Learned estimates of DFT results for real and hypothetical materials (not calculations).

| crystal | space group | case | method | remark | result |
|---|---|---|---|---|---|
| CdCuB$_2$H$_5$F$_5$ | P222$_1$ | - | ML-r²SCAN | - | electron effective mass 18.3 electron masses |
| Sc-Fe-Ga compound Sc$_6$Fe$_{16}$Ga$_7$ | Fm$\bar{3}$m | - | ML-r²SCAN | - | bulk modulus 117 GPa |
| R3m MoS2(0001) on P212121 BeO2H2(011) | - | - | ML-r2SCAN+rVV10 with HSE06 band edges | - | valence offset (film less substrate) 2.64 eV |
| HgIn$_4$Te$_3$ (mercury indium telluride) | Pmn2$_1$ | - | ML-r²SCAN | - | formation energy -0.25 eV per atom |
| amorphous Si50Ti39Al11 oxynitride with 28% N | - | - | ML-HSE | a learned potential made the glass | estimated gap with tail states 3.07 eV |
| interface of ZnSe$_{0.6875}$Te$_{0.3125}$ with Al$_{0.75}$Ga$_{0.25}$P (substrate: In$_{0.0625}$Al$_{0.9375}$P(001)) | - | - | ML-HSE06 + spin-orbit coupling | this method failed a lab check | hole barrier from the first layer into the second 0.69 eV |
| Al0.875Ga0.125As0.3125Sb0.6875/In0.75Ga0.25As0.25P0.75 on InAs(001) | - | - | ML-HSE06 + spin-orbit coupling | this method failed a lab check | electron barrier from the first layer into the second -0.86 eV |
| Y-Ag-In compound YAg$_6$In$_4$ | P$\bar{6}$m2 | - | ML-r²SCAN | - | plasma frequency 5.11 eV |
| La$_6$N$_4$Te | Cmcm | (023) face | ML-r²SCAN | - | work function 2.50 eV |
| BaTa on amorphous HfO2 | - | - | ML-r²SCAN | a learned potential made the glass; this method failed a lab check | effective work function 3.26 eV |
| Pm$\bar{3}$m BaSnO$_3$(100) covered by R$\bar{3}$ CaSnF$_6$(01$\bar{1}$2) | - | - | ML-r2SCAN+rVV10 with HSE06 band edges | - | valence offset (film less substrate) -3.73 eV |
| La$_3$Ga$_3$Ge (lanthanum gallium germanide) | Imm2 | single Ga ↔ Ge site swap, charge: 0 | ML-r²SCAN | - | energy to exchange two nearby atoms 0.02 eV |
| SrPtF$_6$ (strontium platinum fluoride) | Fm$\bar{3}$m | - | ML-r²SCAN | - | electronic permittivity by r2SCAN 2.11 |
| NaMg5CdCoO8 | Immm | - | ML-HSE | - | estimated band gap 3.59 eV |
| Sn-Ti-Pt compound Sn$_5$TiPt$_4$ | Pmmm | - | ML-r²SCAN | - | formation energy -0.51 eV per atom |
| monolayer PdS$_2$/Fe(110) | - | - | ML-r2SCAN+rVV10 with HSE06 band edges | this method failed a lab check | electron barrier 0.92 eV |
| BeNiO$_2$ (beryllium nickel oxide) | Fdd2 | - | ML-r2SCAN+U+rVV10 | - | electron effective mass 4.3 electron masses |
| Sc3NiIn4 | P4/mmm | - | ML-r²SCAN | - | estimated band gap 0.00 eV |
| SrMnWO$_6$ (strontium manganese tungsten oxide) | P$\bar{3}$1c | - | ML-r2SCAN+U | without LO-TO splitting | highest zone-center phonon 795 cm⁻¹ |
| Os-Pt compound Os$_2$Pt | Cmcm | (010) face | ML-RPBE | - | adsorption energy of H by RPBE -0.28 eV |
| MnZrSb (manganese zirconium antimonide) | Pnma | - | ML-r²SCAN | - | bulk modulus 94 GPa |
| MgTiO$_2$H$_2$ | Pc | - | ML-r2SCANh | - | static dielectric constant 15.1 |
| non-crystalline (Al$_2$O$_3$)$_{0.272}$(B$_2$O$_3$)$_{0.24}$(SiO$_2$)$_{0.4}$(K$_2$O)$_{0.088}$ | - | - | ML-r2SCAN+rVV10 | a learned potential made the glass | Young's modulus 51.2 GPa |
| P$_4$N$_4$Br$_8$ | P4$_2$/n | - | ML-r2SCAN+rVV10 | - | hole mass 4.6 m_e |